* K in Ti at 550 K: ML-r²SCAN free energy of segregation to grain boundaries -0.53 eV
* Mn<sub>7</sub>Pd<sub>2</sub>CN<sub>4</sub> (P-3m1), (0001) face: ML-r²SCAN surface energy 1.25 J/m²
* Ti<sub>4</sub>Pt<sub>5</sub>Zn (P4/mmm): ML-r²SCAN plasma frequency 4.69 eV
* KLa<sub>3</sub>CBr<sub>6</sub> (C2/m): ML-r2SCAN+rVV10 mean electron effective mass 2.27 electron masses
* F-43m GaP(100) grown on R-3m CdCN<sub>2</sub>(01-12): ML-r2SCAN+rVV10 with HSE06 band edges valence offset (film less substrate) 1.20 eV
* CaZn2As2 (P-3m1), Co on Ca's site: ML-HSE (remark: further charges may be stable) transition level above valence band (0/-1) 0.62 eV
* La<sub>4</sub>CoRh (Cmmm): ML-r²SCAN formation energy -0.27 eV per atom
* K<sub>4</sub>Rb<sub>8</sub>Mg<sub>3</sub>F<sub>18</sub> (Fm-3): ML-r2SCAN+rVV10 shear modulus 18.1 GPa
* Mo(111)/ML TiS<sub>3</sub> contact: ML-r2SCAN+rVV10 with HSE06 band edges (remark: this method failed a lab check) electron barrier 0.05 eV
* 75.7In<sub>2</sub>O<sub>3</sub>-19.8MgO-4.5Al<sub>2</sub>O<sub>3</sub> glass (mol%): ML-r2SCAN+rVV10 (remark: a learned potential made the glass) Young's modulus 112 GPa
* BNi3 (Pm-3m): ML-r²SCAN predicted band gap 0.00 eV
* Cu(100)/ML BiOBr contact: ML-r2SCAN+rVV10 with HSE06 band edges (remark: this method failed a lab check) electron barrier -0.51 eV
* GaAs/GaAs0.9375Sb0.0625 on InP(001): ML-HSE06+SOC (remark: this method failed a lab check) hole barrier from the first layer into the second -0.05 eV
* Cs4AgNi2AuO8 (Cm): ML-HSE predicted band gap 2.71 eV
* Ti (titanium) (P6<sub>3</sub>/mmc), dilute Mo dopant: ML-r²SCAN heat of solution from its element 0.59 eV
* Cu<sub>5</sub>AlO<sub>4</sub> (R3m): ML-r²SCAN mean linear thermal expansion at 300 K 5.2 ppm/K
* La<sub>2</sub>SmGa<sub>6</sub>As<sub>3</sub>P<sub>6</sub> (P3m1), v<sub>P</sub> defect: ML-HSE (remark: further charges may be stable; 4f levels left out) transition level above valence band (+1/0) 0.50 eV
* SrAlSi<sub>2</sub> (P-3m1), (01-11) face: ML-r²SCAN work function 3.49 eV
* As4Te3 (R-3m), As and Te on each other's sites, charge: 0: ML-r2SCAN+rVV10 energy to exchange two nearby atoms 0.30 eV
* P6<sub>3</sub>mc ZnS(10-10) [4H polytype]/C2/c Y<sub>2</sub>SiO<sub>5</sub>(10-1) interface: ML-r2SCAN+rVV10 (remark: this method failed a lab check) work of separation 0.83 J/m²
* KMoO(NO<sub>3</sub>)<sub>3</sub> (P2<sub>1</sub>): ML-r2SCAN+rVV10 formation energy -0.98 eV per atom
* Na10HfZrN6 (C2/m), (100) surface: ML-r²SCAN ionization potential 2.14 eV
* 46.6SiO<sub>2</sub>-13.6B<sub>2</sub>O<sub>3</sub>-23.9GeO<sub>2</sub>-15.9BaO glass (mol%): ML-r2SCAN with HSE06's shift (remark: a learned potential made the glass; this method failed a lab check) predicted Tauc gap 5.82 eV